Surrogate-model predictions for possibly hypothetical materials (not simulated directly):

When monoclinic Ni2Te3O8 (space group C2/c) is calculated with ML-r²SCAN+U, the K_0 is 57 GPa.

When magnesium in ruthenium at 500 K is calculated with ML-r²SCAN, the free energy of grain boundary segregation is -0.6 eV.